Compound, Symmetry, Method, Incompressibility [GPa]
manganese iron indium oxide MnFe3In4O12, "Pmmn, #59", ML-r2SCAN+U+rVV10, 194
V-Mn-Pd compound V3MnPd4, "Cmmm, #65", ML-r2SCAN meta-GGA, 151
HoOI, "P4/nmm, #129", ML-r2SCAN+rVV10, 38.7
AgAl7Si2F30, R-3, ML-r2SCAN meta-GGA, 38.3
francium magnesium fluoride Fr2MgF4, "I4/mmm, #139", ML-r2SCAN meta-GGA, 36.1
GeTcO4, "Cmmm, #65", ML-r2SCAN meta-GGA, 253
NaCu2Sn4Pt18, P4/mmm, ML-r2SCAN meta-GGA, 210
Ba3LaNi2Au16, F-43m, ML-r2SCAN meta-GGA, 97
Rb2MgO2, Ibam, ML-r2SCAN+rVV10, 44.5
Y-Ir-Al compound Y10IrAl3, "Fm-3m, #225", ML-r2SCAN meta-GGA, 57
gadolinium aluminum gallium oxide Gd2Al2Ga2O9, "Pbam, #55", ML-r2SCAN+U, 179
cesium platinum oxide CsPtO2, "Cmcm, #63", ML-r2SCAN+rVV10, 37.2
copper hafnium titanium oxide CuHfTiO5, "P212121, #19", ML-r2SCAN meta-GGA, 160
Zr-Ta-Mo compound Zr4Ta5Mo10, "I-43d, #220", ML-r2SCAN meta-GGA, 203
Zr10Si6N, P-31m, ML-r2SCAN meta-GGA, 146
Ba2Nd4TaV3N12, P31, ML-r2SCAN meta-GGA, 121
Y3VO5(OH)3, "P21/m, #11", ML-r2SCAN+U, 117
SrY2GaO5Cl, P4/nmm, ML-r2SCAN+rVV10, 100
Na3Cu2SbO6, "C2/m, #12", ML-DFT (PBEsol), 98
La6Sn2ON, "Fm-3m, #225", ML-r2SCAN+rVV10, 76
Cs2Sc2S2Se5, "P-1, #2", ML-r2SCAN+rVV10, 25.5
GeIn2Se4, "Cmc21, #36", ML-r2SCAN+rVV10, 31.5
Na-Pb-Li compound NaPb31Li32, "Pm-3m, #221", ML-r2SCAN+rVV10, 34.8
sodium nickel cobalt fluoride Na2NiCoF6, "P21/c, #14", ML-r2SCAN+U, 83
Hf-Pd compound HfPd, "P63/mmc, #194", ML-r2SCAN meta-GGA, 157
La12TePd8O9, "P-62m, #189", ML-r2SCAN+rVV10, 97
Ti-Pt-Ga-Al compound Ti2Pt2GaAl, "I-42d, #122", ML-r2SCAN+rVV10, 168
MoRhCo, Pmmn, ML-r2SCAN meta-GGA, 243
Ta-Fe-Au compound TaFeAu, "Imma, #74", ML-r2SCAN meta-GGA, 188
Rb4Li2Ag5Hg2F20, "C2, #5", ML-r2SCAN meta-GGA, 40.6
Pd-Rh-Co compound Pd4RhCo12, "Im-3m, #229", ML-r2SCAN meta-GGA, 202
PHSe2, "Pna21, #33", ML-r2SCAN meta-GGA, 8.8